Estimates, from a fitted model

# ML-estimated Poisson's ratio; ML-estimated volume per atom V₀ [Å^3]
Zr0.96C0.04Br3.1 (P63/mcm), 0.28 31.8
Zr₄AlO₃, 0.28 14.43
LaSn₂, 0.28 28.6
Sb₈Ce, 0.28 29.2
CCo, 0.30 8.18
GeC₁.₀₁₇B₀.₀₁₈₁Pt₀.₀₀₀₉, 0.17 12.03
As2Ba3H4O10, 0.31 13.90
Nd1.04Ho1.96NbO7, 0.27 13.48
Na₃Mg₆P₅, 0.23 21.2
BaCa₄Hg₂N₄, 0.27 20.1
BiC₂As₁₀H₃, 0.26 20.1
ZrF₂.₅I₀.₆, 0.29 19.85
orthorhombic ZnGeO₃ (Pbca), 0.29 11.62
Al0.8Ni1.264Co5.056W0.88, 0.29 11.48
tetragonal Er₂SrAl₂O₇ (I4/mmm), 0.24 11.11
Co₀.₂₅Ru₀.₇₅I₃, 0.27 34.6
RhCs₃, 0.34 63.8
ScAlMn₂, 0.21 15.72
LaHSO₅, 0.31 12.01
Cd₂O, 0.36 17.17
TiGa₂, 0.23 15.83
cubic NbInCoO (Fm3̄m), 0.31 14.15
Zr₂N, 0.29 16.03
Na₀.₅Ag₀.₅F, 0.35 13.86